Approximate values: calculated results with some random noise added.

The value we adopt for the approximate r2SCAN+rVV10 work of adhesion W_adh for rigid separation of HfN(100)/monolayer ZrNCl is about 1.65 J/m².
Here the work of adhesion Wad for rigid separation for a crystalline NiRh electrode on a-HfO₂, with 2 interfacial O atoms per nm² (remark: a learned potential made the glass) is given by approximate r2SCAN as 1.33 J/m².
We report the approximate r2SCAN+rVV10 work of adhesion W_adh for rigid separation for monolayer h-BN on PtTe2 as 0.29 J/m².
Note on a crystalline ScVC₂ electrode on a-HfSiO₄, with 2 interfacial O atoms per nm² (remark: a learned potential made the glass): work of adhesion Wad for rigid separation with approximate r2SCAN is 2.63 J/m².
For monolayer SnS2 on PtTe, approximate r2SCAN+rVV10 gives the work of adhesion W_adh for rigid separation as 0.3 J/m².
The value we adopt for the approximate r2SCAN+rVV10 work of adhesion W_adh for rigid separation of Sc(101̄0)/monolayer MoSi₂N₄ is about 0.19 J/m².
Entry for Os(101̄0)/monolayer HfSe₂: approximate r2SCAN+rVV10 work of adhesion W_adh for rigid separation = 1.6 J/m².
Turning to a Rh₃Nb electrode on a-HfO₂ (remark: a learned potential made the glass), the approximate r2SCAN work of adhesion Wad for rigid separation amounts to about 1.8 J/m².
The approximate r2SCAN data give the work of adhesion Wad for rigid separation for a crystalline NbRu electrode on a-ZrO₂, with 7 interfacial O atoms per nm² (remark: a learned potential made the glass) as 2.84 J/m².
What does approximate r2SCAN+rVV10 give for the work of adhesion W_adh for rigid separation of Sb(0001)/monolayer GaS? 0.44 J/m².
Approximate r2SCAN work of adhesion Wad for rigid separation for a Ni₃Ru electrode on a-SiO₂ (remark: a learned potential made the glass): about 0.76 J/m².
For Sc(0001)/monolayer SnS₂ (remark: the sheet didn't stay whole), we find the approximate r2SCAN+rVV10 work of adhesion W_adh for rigid separation to be 9.53 J/m².
Q: What is the approximate r2SCAN work of adhesion Wad for rigid separation for a Ru₃Bi electrode on a-SiO₂ (remark: a learned potential made the glass)? A: about 0.2 J/m².
Using approximate r2SCAN, we find that the work of adhesion Wad for rigid separation for a crystalline AlW electrode on a-HfO₂ (remark: a learned potential made the glass) is about 2.28 J/m².
Result for a crystalline Zr₃NbC₄ electrode on a-ZrO₂ (remark: a learned potential made the glass), approximate r2SCAN level, work of adhesion Wad for rigid separation: 2.08 J/m².
We report the approximate r2SCAN work of adhesion Wad for rigid separation for a Zr₃Pt electrode on a-HfO₂ (remark: a learned potential made the glass) as about 3.3 J/m².
Note on InMo on amorphous HfO2 (remark: a learned potential made the glass): work of adhesion Wad for rigid separation with approximate r2SCAN is about 0.2 J/m².
